Estimated by a model fitted to DFT

{"compound": "tetragonal Pd4S(100) with an orthorhombic MoP2(010) overlayer", "method": "surrogate r²SCAN+rVV10", "separation work [J m⁻²]": 3.06}
{"compound": "cubic NiAl(111) with a δ-TaNi3(010) overlayer", "method": "surrogate r²SCAN+rVV10", "separation work [J m⁻²]": 4.29}
{"compound": "hexagonal V2AlC(10-10) with a CsCl-type TiRe(100) overlayer", "method": "surrogate r²SCAN+rVV10", "separation work [J m⁻²]": 3.34}
{"compound": "orthorhombic RuGa2(010) with a tetragonal Sn(110) overlayer", "method": "surrogate r²SCAN+rVV10", "remark": "this method failed a lab check: work of separation", "separation work [J m⁻²]": 2.18}
{"compound": "cubic YIr2(111) with a cubic HfN(100) overlayer", "method": "surrogate r²SCAN+rVV10", "separation work [J m⁻²]": 2.75}
{"compound": "Cmcm NbB(010) on P42/mnm MoO2(100)", "method": "surrogate r²SCAN+rVV10", "separation work [J m⁻²]": 3.31}
{"compound": "Zn(0001)/Li-terminated LiAlO2(101)", "method": "surrogate r²SCAN+rVV10", "remark": "this method failed a lab check: a work of adhesion's change between two substrates", "ideal work of separation (W_sep) [J m⁻²]": 0.6}
{"compound": "rhombohedral Bi(0001) with an orthorhombic NiGe(101) overlayer", "method": "surrogate r²SCAN+rVV10", "separation work [J m⁻²]": 1.08}